# ML estimates (not calculations)

1. Zr3Ga10Cu3Sb (space group Pmm2): ML-DFT (r2SCAN) lightness (L*) 82.1